Estimated by a model fitted to DFT

Q: What does ML-predicted HSE06 give for a vacancy–Nb defect pair (VZn–NbZn) in zinc(II) oxide (remark: shallow levels aren't counted)?
A: The transition level above valence band (+2/+1) is 0.05 eV.

Task: estimate the ML-HSE06 result for a Cl–Cl defect pair (Cl(i)–Cl(C)) in 4H-silicon carbide in P6_3mc (remark: shallow levels aren't counted).
Answer: transition level above valence band (+1/0) 2.42 eV

Q: What does ML-estimated HSE06 give for a Ni–F defect pair (Ni(i)–F(O)) in hexagonal lanthanum(III) oxide (remark: shallow levels aren't counted)?
A: The transition level above valence band (0/-1) is 4.78 eV.

Q: What does estimated HSE06 give for F on N's site next to interstitial Cr in wurtzite GaN in P63mc (remark: shallow levels aren't counted)?
A: The transition level above valence band (+5/+4) is 0.01 eV.